These calculated values have been blurred a little, so none is exact.

The table lists the approximate r2SCAN+rVV10 with HSE06 band edges electron barrier for Fm-3m Ni(100) on Fm-3m CaO(100) (remark: this method failed a lab check: a barrier's change between two metals on one substrate) as 1.9 eV.
With the approximate r2SCAN meta-GGA functional, the lowest energy found relative to the nearest pair (charge 0, 3.85 Å apart) for Ga on Al's site next to Ga on Al's site in α-Al2O3 (R-3c) works out to about -0.2 eV.
The approximate HSE06 hybrid DFT data give the migration barrier (within the (0 0 1) plane) for Ge hopping between interstitial positions in hexagonal BN (q = +2) as about 0.09 eV.
When ZrW₂ in contact with gallium nitride (0001) (remark: this method failed its lab check) is treated with approximate r2SCAN with HSE06 band edges, the electron barrier is about 2.5 eV.
The table lists the approximate r2SCAN meta-GGA free energy of segregation to grain boundaries for a solid solution of magnesium in molybdenum at a temperature of 450 K as about -0.6 eV.
With exchange and correlation described by approximate r2SCAN with hybrid band edges, the electron barrier for an a-Hf₀.₉P₀.₁O₂.₀₅ gate dielectric on monolayer molybdenum disulfide (remark: a learned potential made the glass; this method failed its lab check) is about 2.07 eV.
When a complex of Zn on the Ga site and Zn on the Ga site in InGaZnO₄ (P2/m, modeled as an ordered alloy) is treated with approximate PBE0, the transition level above valence band (-1/-2) is about 1.3 eV.
Applied to a BiBrTe/MoSi₂N₄ van der Waals heterostructure (remark: this method failed a lab check: barrier for holes), approximate r2SCAN+rVV10 with HSE06 band edges gives the hole barrier from the lower sheet into the upper as about 0.18 eV.
If you need the unrelaxed work of separation for AuZr on an a-ZrO₂ substrate (remark: a learned potential made the glass), approximate r2SCAN meta-GGA gives 3.36 J/m².
Within approximate HSE06 hybrid DFT, the binding energy (positive if they attract) (between neutral defects) for a complex of a B-site vacancy and a N-site vacancy in BN (F4̄3m) (remark: v_N can rearrange into a lower defect) comes to 5.81 eV.
Within approximate HSE06 hybrid DFT, the binding energy (positive if they attract) (between neutral defects) for a complex of a Sn-on-Si substitution and a Sn-on-Si substitution in α-quartz SiO₂ (P3₂21) comes to about -0.6 eV.
Q: What is the approximate HSE06 hybrid DFT segregation energy (from the interior of Si0.75Ge0.25) for As replacing Ge or Si at the interface between Si₀.₇₅Ge₀.₂₅ and the Si(001) substrate (incorporated dose: 1.69x10^14 at/cm2) (remark: the alloy is an ordered stand-in)? A: 0.02 eV.
Approximate r2SCAN meta-GGA unrelaxed work of separation for largely disordered LuTi on an a-HfO₂ substrate, with 2 interfacial O atoms per nm² (remark: a learned potential made the glass): about 4.6 J/m².
